formula  space group  functional  lowest plasma frequency [eV]
hexagonal Zr4AsSb2O  P-6m2  ML-r2SCAN  2.7
tetragonal La2Pt3ScGe4 (lanthanum platinum scandium germanide)  P-4m2  ML-r2SCAN  1.7
orthorhombic Y-In-Cu-Sn compound Y3In10Cu3Sn5  Imm2  ML-r2SCAN  3.2
hexagonal CaRh6GeAs3  P-6m2  ML-r2SCAN  3.0
monoclinic Y2Si2Ga  C2/m  ML-r2SCAN  2.5
hexagonal Sc-Pt-In compound ScPt2In  P6_3/mmc  ML-r2SCAN  4.1
Ba4Al3Ga2  C2/m  ML-r2SCAN  1.5
monoclinic Nb3InO3 (niobium indium oxide)  C2/m  ML-r2SCAN  1.3
orthorhombic Ti-Pt-Zn compound Ti3PtZn4  Pmm2  ML-r2SCAN  1.7
tetragonal Co2MnO6 (cobalt manganese oxide)  P4_2/mnm  ML-r2SCAN  0.8
tetragonal Y-Ag-Pd compound YAg2Pd2  P4/nmm  ML-r2SCAN  3.8
trigonal Ba4Ca3YAg4Pt10  P3m1  ML-r2SCAN  2.0
tetragonal Ba24Co3Ag15GePd5  P4/nmm  ML-r2SCAN  1.4
Al5S8  P63mc  ML-r2SCAN  1.1
tetragonal Sr4Mg2Mn8Ge11Pt3  P-4m2  ML-r2SCAN  0.8
orthorhombic Sr-Pd compound Sr3Pd4  Immm  ML-r2SCAN  2.4